Machine-learning estimates, not calculations

Q: What does ML-r2SCAN+rVV10 give for copper aluminum disulfide (101) with a Sc5Ge3(10-10) overlayer (remark: this method failed a lab check: work of separation)?
A: The work of separation is 1.85 J/m².

Q: What does ML-r2SCAN+rVV10 give for zinc diphosphide (001) with a ScRh3(110) overlayer (remark: this method failed a lab check: work of separation)?
A: The work of separation is 2.91 J/m².

Task: estimate the ML-r2SCAN+rVV10 result for P6/mmm LaGa2(0001) on Fm-3m Ni(111).
Answer: work of separation 3.74 J/m²

Q: What does ML-r2SCAN+rVV10 give for PtSn2(110) with a tantalum carbide (100) overlayer?
A: The work of separation is 1.31 J/m².

Q: What does ML-r2SCAN+rVV10 give for Fm-3m NiSi2(111) on C2/m NbSb2(10-1)?
A: The work of separation is 1.34 J/m².

Task: estimate the ML-r2SCAN+rVV10 result for Sr2Ru3O10(100) with a LaCd(110) overlayer.
Answer: work of separation 3.7 J/m²

Q: What does ML-r2SCAN+rVV10 give for zirconium digermanide (001) with an yttrium antimonide (100) overlayer?
A: The work of separation is 1.11 J/m².

Task: estimate the ML-r2SCAN+rVV10 result for Cu2ZnGeTe4(001) with a copper disulfide (100) overlayer (remark: this method failed a lab check: work of separation).
Answer: work of separation 0.67 J/m²

Task: estimate the ML-r2SCAN+rVV10 result for P6/mmm La10Si8O3(10-10) on R-3m BaTiF6(01-12) (remark: this method failed a lab check: work of separation).
Answer: work of separation 1.05 J/m²

Task: estimate the ML-r2SCAN+rVV10 result for Co2AlSi2(0001) with a tungsten diboride (0001) overlayer.
Answer: work of separation 4.64 J/m²

Q: What does ML-r2SCAN+rVV10 give for titanium nitride (100) with a Ta4N5(100) overlayer?
A: The work of separation is 1.91 J/m².

Q: What does ML-r2SCAN+rVV10 give for barium orthovanadate (0001) with a molybdenum mononitride (11-20) overlayer (remark: this method failed a lab check: work of separation)?
A: The work of separation is 1.23 J/m².